Wherever a method is named below, the value is a machine-learned estimate of what it would give, not a calculation or measurement. Some random noise has been added.

The short answer is that the ML-HSE06 binding energy (positive if they attract) (between neutral defects) for a nearest-neighbor Na(Ga)–La(Ga) pair in CuAu-type In0.5Ga0.5As (ordered alloy structure) is 0.37 eV.
The ML-HSE06 result for the pair binding energy for neutral defects (> 0 is attractive) of a Ta–As defect pair (Taᵢ–As_N) in h-boron nitride (No. 194) is 0.7 eV.
The ML-HSE06 interstitial-to-cluster binding energy for the complex formed when an interstitial F atom joins a vacancy whose nearest neighbours include one N in diamond-cubic Ge (Fd-3m) (remark: all defects neutral) is 1.9 eV.
ML-HSE06 predicts the complex binding energy (> 0 is attractive) for neutral pair from neutral constituents for Sr_Si–Niᵢ in disilicon dinitride oxide (Cmc2₁, no. 36) to be 6.3 eV.
In this work, the relaxed work of separation for W2C (101) coated with Au (001), with 5.9e14 H atoms per square centimetre at the boundary (remark: this method has passed no lab check, and failed one on pairs that react) at the ML-r²SCAN+rVV10 level is about 2.22 J/m^2.
The ML-r²SCAN functional places the interface segregation energy (lowest-energy interface site minus semiconductor bulk site) for Zn at a site normally held by Si at the Si (001) face beneath a layer of Li (remark: an idealized interface) at -2.09 eV.
The bulk-to-interface transfer energy (dopant energy at the best interface site minus that in the semiconductor) that ML-r²SCAN assigns to O at an interstitial site at the junction of Mo3Si and Ge (001) (remark: an idealized interface) is about -0.4 eV.
